Output of a DFT surrogate for materials that may not exist (not first-principles results):

When tetragonal Mn3MgTe4 [P-4m2] is calculated with ML-r²SCAN+rVV10, the effective hole mass is 1.5 m0.

We ran ML-r²SCAN+rVV10 with HSE06 band edges on monolayer WSSe (Se side down) on IrTe2 (remark: this method failed a lab check) and found that its electron Schottky barrier is 1.4 eV.

We ran ML-r²SCAN+rVV10 on amorphous 65.9SiO2-13.6Al2O3-20.5SrO (mol%) (remark: a learned potential made the glass) and found that its energy of formation is -3.1 eV per atom.

We ran ML-r²SCAN on pseudo-hollandite Cr5TlS8 and found that its bulk modulus B is 63 GPa.